Rough figures, taken from calculations and perturbed at random.

With approximate r2SCAN+rVV10 with HSE06 band edges, the VBM of PtTeS relative to PtSe2 for the PtSe2/PtTeS vdW heterojunction (remark: this method failed a lab check: barrier for holes) is -0.54 eV.
At the approximate r2SCAN+rVV10 with HSE06 band edges level, the VBM of SnSe2 relative to In2Se3-tet for the In2Se3-tet/SnSe2 vdW heterojunction (remark: unreliable, as it has next to no gap; this method failed a lab check: barrier for holes) is about -1.0 eV.
Result for the MoSeTe/PtTeSe vdW heterojunction (remark: this method failed a lab check: barrier for holes), approximate r2SCAN+rVV10 with HSE06 band edges level, VBM of PtTeSe relative to MoSeTe: about -0.80 eV.
In this work, the VBM of Mo0.25W0.75Te2 relative to WS2 for WS2 on Mo0.25W0.75Te2 (remark: this method failed a lab check: barrier for holes) at the approximate r2SCAN+rVV10 with HSE06 band edges level is about 0.96 eV.
The table lists the approximate r2SCAN+rVV10 with HSE06 band edges VBM of Sb2Te2Se relative to ZrS3 for ZrS3 on Sb2Te2Se (remark: this method failed a lab check: barrier for holes) as about 1.30 eV.
The approximate r2SCAN+rVV10 with HSE06 band edges number for the VBM of PtS2 relative to SnS2 of SnS2 on PtS2 (remark: this method failed a lab check: barrier for holes) is about 0.3 eV.
Property: VBM of ZrS2 relative to Mo0.25W0.75Se2; system: the MoxW1−xSe2 (x = 0.25)/ZrS2 vdW heterojunction (remark: this method failed a lab check: barrier for holes); approximate r2SCAN+rVV10 with HSE06 band edges value: about -1.71 eV.
The approximate r2SCAN+rVV10 with HSE06 band edges functional places the VBM of ZrS3 relative to Bi2Te2S for the Bi2Te2S/ZrS3 vdW heterojunction (remark: this method failed a lab check: barrier for holes) at about -0.59 eV.
With exchange and correlation described by approximate r2SCAN+rVV10 with HSE06 band edges, the VBM of Sb2Te2Se relative to GeSe for the GeSe/Sb2Te2Se vdW heterojunction (remark: this method failed a lab check: barrier for holes) is about 0.04 eV.
The value we adopt for the approximate r2SCAN+rVV10 with HSE06 band edges VBM of SiH relative to SrFI of SrFI on SiH (remark: this method failed a lab check: barrier for holes) is 1.6 eV.
